{"formula": "orthorhombic LaCrO3(001)/tetragonal Ga2AsP(001) [zincblende (100)] interface", "xc": "ML-r2SCAN+rVV10 with HSE06 band edges", "valence band offset ΔEv (positive if lower in Ga2AsP) [eV]": -2.15}
{"formula": "R-3m Sr3P2O8(0001) on R-3m NaInS2(10-14)", "xc": "ML-r2SCAN+rVV10 with HSE06 band edges", "valence band offset ΔEv (positive if lower in NaInS2) [eV]": -1.14}
{"formula": "CdSb-type ZnAs(100)/trigonal CaMg2Sb2(0001) interface", "xc": "ML-r2SCAN+rVV10 with HSE06 band edges", "valence band offset ΔEv (positive if lower in CaMg2Sb2) [eV]": -0.25}
{"formula": "trigonal HfS2(0001)/orthorhombic La3TaO7(110) interface", "xc": "ML-r2SCAN+rVV10 with HSE06 band edges", "valence band offset ΔEv (positive if lower in La3TaO7) [eV]": -0.29}
{"formula": "rhombohedral La2GeI2(0001)/hexagonal AlN(10-10) interface", "xc": "ML-r2SCAN+rVV10 with HSE06 band edges", "valence band offset ΔEv (positive if lower in AlN) [eV]": 1.41}
{"formula": "rhombohedral ZnSnO3(11-20)/tetragonal Zr3GeO8(001) interface", "xc": "ML-r2SCAN+rVV10 with HSE06 band edges", "valence band offset ΔEv (positive if lower in Zr3GeO8) [eV]": 0.27}
{"formula": "F-43m CdTe(100) on P63/mmc ScAl3C3(0001)", "xc": "ML-r2SCAN+rVV10 with HSE06 band edges", "valence band offset ΔEv (positive if lower in ScAl3C3) [eV]": -0.87}
{"formula": "tetragonal K2PtCl4(111)/orthorhombic Bi2TeO6(010) interface", "xc": "ML-r2SCAN+rVV10 with HSE06 band edges", "valence band offset ΔEv (positive if lower in Bi2TeO6) [eV]": 0.60}